Surrogate-model predictions for materials that may not exist.

At the ML-r²SCAN+rVV10 with HSE06 band edges level, calcite-type MgCO3(10−14) with a Nb(110) overlayer shows an electron barrier height of 2.14 eV.
At the ML-r²SCAN+rVV10 with HSE06 band edges level, Si3N4(10−10) (α-silicon nitride type) with a Pd(001) overlayer shows an electron barrier height of 4.38 eV.
According to ML-r²SCAN+rVV10 with HSE06 band edges, HfO2(001) (baddeleyite type) with a TiN(001) overlayer has an electron barrier height of 1.23 eV.
At the ML-r²SCAN+rVV10 with HSE06 band edges level, γ-LiAlO2-type LiAlO2(100) with a CuAu(101) overlayer shows an electron barrier height of 2.82 eV.
According to ML-r²SCAN+rVV10 with HSE06 band edges, litharge-type SnO(001) with a Pt3Sn(111) overlayer has an electron barrier height of -0.18 eV.
According to ML-r²SCAN+rVV10 with HSE06 band edges, wurtzite-type ZnO(10−10) with a Ga(010) overlayer has an electron barrier height of -0.09 eV.
At the ML-r²SCAN+rVV10 with HSE06 band edges level, Cu(111) on Sr-ended SrZrO3(010) (orthorhombic perovskite structure) shows an electron barrier height of 2.11 eV.
At the ML-r²SCAN+rVV10 with HSE06 band edges level, rock salt-type BaO(001) with a Co(0001) overlayer shows an electron barrier height of 1.30 eV.
According to ML-r²SCAN+rVV10 with HSE06 band edges, Ba(110) on MgO(001) (rock salt structure) has an electron barrier height of 2.09 eV.
According to ML-r²SCAN+rVV10 with HSE06 band edges, rock salt-type NaCl(110) with a W(110) overlayer has an electron barrier height of 2.11 eV.
According to ML-r²SCAN+rVV10 with HSE06 band edges, orthorhombic perovskite-type LaScO3(001) with a CuZn(110) overlayer has an electron barrier height of 2.51 eV.
At the ML-r²SCAN+rVV10 with HSE06 band edges level, Pt3Sn(111) on Na2O(110) (antifluorite structure) shows an electron barrier height of 1.16 eV.